Surrogate-model predictions

Q: What does ML-estimated r2SCAN+rVV10 give for the PdGe (011)/Gd₂BiO₂ (001) interface?
A: The ideal work of separation (W_sep) is 2.3 J m⁻².

Q: What does ML-estimated r2SCAN+rVV10 give for the Os (0001)/VTc (110) interface?
A: The ideal work of separation (W_sep) is 6.6 J m⁻².

Task: estimate the ML-estimated r2SCAN+rVV10 result for the Zr₂InN (101̄0)/Hf₅Ge₃ (101̄1) interface.
Answer: ideal work of separation (W_sep) 1.9 J m⁻²

Task: estimate the ML-estimated r2SCAN+rVV10 result for Cmcm Y3Ge4(001) on Fm-3m Ir(111).
Answer: ideal work of separation (W_sep) 3.7 J m⁻²

Q: What does ML-estimated r2SCAN+rVV10 give for P4/mmm FeNi(001) on Fm-3m Cu(111)?
A: The ideal work of separation (W_sep) is 3.2 J m⁻².

Task: estimate the ML-estimated r2SCAN+rVV10 result for the Mo (111)/hexagonal CdSe (0001)B interface (remark: this method failed a lab check: work of separation).
Answer: ideal work of separation (W_sep) 2.6 J m⁻²

Task: estimate the ML-estimated r2SCAN+rVV10 result for P4/nmm AgLaOS(102) on P2/c MgWO4(110).
Answer: ideal work of separation (W_sep) 0.8 J m⁻²

Task: estimate the ML-estimated r2SCAN+rVV10 result for the LaZn (100)/BaMg₂P₂ (0001) interface (remark: this method failed a lab check: work of separation).
Answer: ideal work of separation (W_sep) 1.4 J m⁻²